Neural-network predictions for real and hypothetical materials (not simulated directly):

Calculations on MnAs4Te12 (space group P-1) with ML-r²SCAN+U yield a distance to the next valence band of its spin of 0.047 eV.
Calculations on CaCo(AsO4)2 (space group R-3) with ML-r²SCAN+U yield a distance to the next valence band of its spin of 0.013 eV.
With ML-r²SCAN+U, we obtain for RbNaMnSi₄O₁₀ (space group P1̄, no. 2) a distance to the next valence band of its spin of 0.036 eV.
Calculations on Ba3NpIn5Se10 (space group C2/m) with ML-r²SCAN+rVV10 yield a distance to the next valence band of its spin of 0.090 eV.
With ML-r²SCAN+U, we obtain for BaVNiRuO₆ (space group I4̄, no. 82) a distance to the next valence band of its spin of 0.155 eV.
With ML-r²SCAN+rVV10, we obtain for C₁₆H₂₀Br₆N₆O₂Re (space group P1̄, no. 2) a distance to the next valence band of its spin of 0.043 eV.
Calculations on SmMoO₃ (space group Pnma, no. 62) with ML-r²SCAN+U yield a distance to the next valence band of its spin of 0.004 eV.
Calculations on RbCu₂H₃S₂O₁₀ (space group C2/m, no. 12) with ML-r2SCAN meta-GGA yield a distance to the next valence band of its spin of 0.065 eV.